Estimated by a model fitted to DFT

formula; symmetry; system; theory; remark; result
4H-SiC; -; scandium atom occupying a silicon site next to a strontium atom occupying a carbon site; surrogate HSE06; -; binding energy, neutral complex from neutral partners 2.3 eV
monoclinic HfO2; P21/c; Co interstitial beside Ti at a Hf site; ML-predicted HSE06; shallow levels aren't counted; -1/-2 charge-state transition energy above the VBM 5.18 eV
α-Al2O3; R-3c; Ca on the Al site paired with Li substituting for Al; estimated HSE06; shallow levels aren't counted; ε(+2/+1) − E_V 0.4 eV